# A fitted model's guesses

Crystal & Theory & Remark & Result \\
\hline
AlP0.625Sb0.375/ZnSe on Ge(110) & ML-HSE06+SOC & this method failed a lab check & VBO (AlP$_{0.625}$Sb$_{0.375}$ relative to ZnSe) 1.03 eV \\
junction between InP$_{0.4375}$As$_{0.5625}$ and Ga$_{0.9375}$In$_{0.0625}$As on a (110) InP substrate & ML-HSE06+SOC & this method failed a lab check & VBO (InAs$_{0.5625}$P$_{0.4375}$ relative to In$_{0.0625}$Ga$_{0.9375}$As) -0.17 eV \\
junction between Al$_{0.6875}$In$_{0.3125}$As and In$_{0.625}$Ga$_{0.375}$As$_{0.75}$Sb$_{0.25}$ on a (110) GaSb substrate & ML-HSE06+SOC & this method failed a lab check & VBO (In$_{0.3125}$Al$_{0.6875}$As relative to In$_{0.625}$Ga$_{0.375}$As$_{0.75}$Sb$_{0.25}$) -0.37 eV \\
Al0.75Ga0.25P0.625Sb0.375/Cd0.25Mg0.75S on GaAs(001) & ML-HSE06+SOC & this method failed a lab check & VBO (Al$_{0.75}$Ga$_{0.25}$P$_{0.625}$Sb$_{0.375}$ relative to Cd$_{0.25}$Mg$_{0.75}$S) 2.32 eV \\
junction between AlSb$_{0.875}$As$_{0.125}$ and Al$_{0.75}$In$_{0.25}$As on a (001) GaAs substrate & ML-HSE06+SOC & this method failed a lab check & VBO (AlAs$_{0.125}$Sb$_{0.875}$ relative to In$_{0.25}$Al$_{0.75}$As) 0.96 eV \\
Al0.6875Ga0.3125P/In0.3125Al0.3125Ga0.375As0.125P0.875 on GaAs(110) & ML-HSE06+SOC & this method failed a lab check & VBO (Al$_{0.6875}$Ga$_{0.3125}$P relative to In$_{0.3125}$Al$_{0.3125}$Ga$_{0.375}$As$_{0.125}$P$_{0.875}$) -0.17 eV \\
In0.25Ga0.75As0.0625Sb0.9375/Al0.375Ga0.625As0.1875Sb0.8125 on InAs(001) & ML-HSE06+SOC & this method failed a lab check & VBO (In$_{0.25}$Ga$_{0.75}$As$_{0.0625}$Sb$_{0.9375}$ relative to Al$_{0.375}$Ga$_{0.625}$As$_{0.1875}$Sb$_{0.8125}$) 0.29 eV \\
junction between GaSb$_{0.9375}$As$_{0.0625}$ and Al$_{0.75}$In$_{0.25}$Sb on a (001) GaSb substrate & ML-HSE06+SOC & this method failed a lab check & VBO (GaAs$_{0.0625}$Sb$_{0.9375}$ relative to In$_{0.25}$Al$_{0.75}$Sb) 0.23 eV \\
junction between CdTe$_{0.4375}$S$_{0.5625}$ and Ga$_{0.0625}$In$_{0.9375}$As on a (001) GaSb substrate & ML-HSE06+SOC & this method failed a lab check & VBO (CdS$_{0.5625}$Te$_{0.4375}$ relative to In$_{0.9375}$Ga$_{0.0625}$As) -0.46 eV \\
junction between Hg$_{0.1875}$Cd$_{0.8125}$Se$_{0.875}$Te$_{0.125}$ and MgTe$_{0.6875}$Se$_{0.3125}$ on a (001) AlSb substrate & ML-HSE06+SOC & this method failed a lab check & VBO (Hg$_{0.1875}$Cd$_{0.8125}$Se$_{0.875}$Te$_{0.125}$ relative to MgSe$_{0.3125}$Te$_{0.6875}$) 0.19 eV \\
junction between InAs and Ga$_{0.5}$Al$_{0.5}$As on a (001) GaSb substrate & ML-HSE06+SOC & this method failed a lab check & VBO (InAs relative to Al$_{0.5}$Ga$_{0.5}$As) -0.07 eV \\
In0.4375Al0.375Ga0.1875P/In0.5625Al0.4375As0.75P0.25 on InP(001) & ML-HSE06+SOC & this method failed a lab check & VBO (In$_{0.4375}$Al$_{0.375}$Ga$_{0.1875}$P relative to In$_{0.5625}$Al$_{0.4375}$As$_{0.75}$P$_{0.25}$) -0.12 eV \\
In0.8125Al0.1875P/Hg0.25Zn0.25Cd0.0625Mg0.4375Se on InP(001) & ML-HSE06+SOC & this method failed a lab check & VBO (In$_{0.8125}$Al$_{0.1875}$P relative to Hg$_{0.25}$Zn$_{0.25}$Cd$_{0.0625}$Mg$_{0.4375}$Se) 0.44 eV \\
junction between In$_{0.3125}$Ga$_{0.6875}$As$_{0.1875}$Sb$_{0.8125}$ and Ga$_{0.5}$Al$_{0.5}$Sb on a (001) InAs substrate & ML-HSE06+SOC & this method failed a lab check & VBO (In$_{0.3125}$Ga$_{0.6875}$As$_{0.1875}$Sb$_{0.8125}$ relative to Al$_{0.5}$Ga$_{0.5}$Sb) 0.19 eV \\
AlP0.375Sb0.625/GaAs0.4375Sb0.5625 on InP(001) & ML-HSE06+SOC & this method failed a lab check & VBO (AlP$_{0.375}$Sb$_{0.625}$ relative to GaAs$_{0.4375}$Sb$_{0.5625}$) -0.47 eV \\
junction between Ga$_{0.8125}$Al$_{0.1875}$As and In$_{0.25}$Al$_{0.375}$Ga$_{0.375}$As$_{0.75}$P$_{0.25}$ on a (110) GaAs substrate & ML-HSE06+SOC & this method failed a lab check & VBO (Al$_{0.1875}$Ga$_{0.8125}$As relative to In$_{0.25}$Al$_{0.375}$Ga$_{0.375}$As$_{0.75}$P$_{0.25}$) 0.12 eV \\
junction between Ga$_{0.8125}$In$_{0.1875}$As and Ga$_{0.625}$Al$_{0.375}$As on a (001) InP substrate & ML-HSE06+SOC & this method failed a lab check & VBO (In$_{0.1875}$Ga$_{0.8125}$As relative to Al$_{0.375}$Ga$_{0.625}$As) 0.14 eV \\
In0.1875Ga0.8125As0.5625P0.4375/Al0.25Ga0.75As0.875P0.125 on GaAs(001) & ML-HSE06+SOC & this method failed a lab check & VBO (In$_{0.1875}$Ga$_{0.8125}$As$_{0.5625}$P$_{0.4375}$ relative to Al$_{0.25}$Ga$_{0.75}$As$_{0.875}$P$_{0.125}$) 0.02 eV \\
junction between Al$_{0.625}$Ga$_{0.375}$As$_{0.3125}$P$_{0.6875}$ and GaAs on a (001) In$_{0.4375}$Ga$_{0.5625}$P substrate & ML-HSE06+SOC & this method failed a lab check & VBO (Al$_{0.625}$Ga$_{0.375}$As$_{0.3125}$P$_{0.6875}$ relative to GaAs) -0.60 eV \\
junction between Ga$_{0.6875}$Al$_{0.3125}$As and GaP$_{0.4375}$As$_{0.5625}$ on a (110) Al$_{0.8125}$Ga$_{0.1875}$As substrate & ML-HSE06+SOC & this method failed a lab check & VBO (Al$_{0.3125}$Ga$_{0.6875}$As relative to GaAs$_{0.5625}$P$_{0.4375}$) -0.05 eV \\
junction between AlSb and AlP on a (001) InAs substrate & ML-HSE06+SOC & this method failed a lab check & VBO (AlSb relative to AlP) 0.64 eV \\
junction between Cd$_{0.75}$Zn$_{0.25}$Te and Cd$_{0.3125}$Hg$_{0.6875}$Te on a (001) CdTe substrate & ML-HSE06+SOC & this method failed a lab check & VBO (Zn$_{0.25}$Cd$_{0.75}$Te relative to Hg$_{0.6875}$Cd$_{0.3125}$Te) -0.30 eV \\
junction between InP$_{0.5}$As$_{0.5}$ and Al$_{0.25}$In$_{0.75}$P on a (001) Si substrate & ML-HSE06+SOC & this method failed a lab check & VBO (InAs$_{0.5}$P$_{0.5}$ relative to In$_{0.75}$Al$_{0.25}$P) 0.57 eV \\
junction between In$_{0.25}$Al$_{0.125}$Ga$_{0.625}$As and AlP$_{0.0625}$As$_{0.9375}$ on a (001) AlAs substrate & ML-HSE06+SOC & this method failed a lab check & VBO (In$_{0.25}$Al$_{0.125}$Ga$_{0.625}$As relative to AlAs$_{0.9375}$P$_{0.0625}$) 0.62 eV \\